Estimates, from a fitted model

Columns: ML-estimated heat conductivity [W/(m K)]; ML-estimated formation enthalpy [eV/atom]; ML-estimated highest phonon frequency [cm^-1]
Ba0.91Eu0.09ZrO3: 4.46, -3.68, 640
I3 Sc1: 1.24, -1.40, 250
Gd2Cu0.9Ni0.1O4: 6.4, -2.96, 580
Ca4Dy0.8Gd0.2B3O10: 2.13, -3.30, 1300
Ce1 Co4 Sn12: 8.3, -0.23, 240
Ag2 Be1 S4 Si1: 0.75, -0.68, 590
Cl2 Ge2 O3 (R-3, #148): 2.71, -1.60, 990
O6 P2 Rb1 Sb1: 1.89, -2.19, 1100